Ca-Pt-Ga compound CaPt3Ga2 (space group P6/mmm)
functional: ML-DFT (r2SCAN)
estimated band gap: 0.00 eV

C4H18CaCl2P8 (space group I-4m2)
functional: ML-r2SCAN+rVV10
effective mass of electrons: 1.51 m_e

InGaAs (In content 50%)/In0.5Ga0.5As0.875Sb0.125 heterojunction, (110) orientation, at the in-plane lattice constant of In0.5625Ga0.4375As
functional: ML-HSE06 with spin–orbit coupling
remark: this method failed a lab check
valence band offset ΔE_v (positive if lower in In0.5Ga0.5As0.875Sb0.125): -0.17 eV

amorphous GeTe2 on monolayer MoTe2
functional: ML-r2SCAN with hybrid band edges
remark: a learned potential made the glass; this method failed a lab check
conduction band offset ΔE_c (positive if lower in MoTe2): 0.60 eV

Sr9Zr6TaP2O26 (space group P-1)
functional: ML-r2SCAN+U
ε(0): 30.0

lithium radium aluminum fluoride LiRaAlF6 (space group P312)
functional: ML-DFT (r2SCAN)
effective mass of holes: 8.9 m_e

cadmium zinc selenide CdZnSe2 (space group I-42d), (114) surface
functional: an ML model of the study of adsorption in HSE06 (starting from r2SCAN's structures)
adsorption energy E_ads of H at the HSE06 level: 1.51 eV

Cs6MnCl8 (space group P-6m2)
functional: ML-r2SCAN+U+rVV10
ΔE_f: -2.15 eV per atom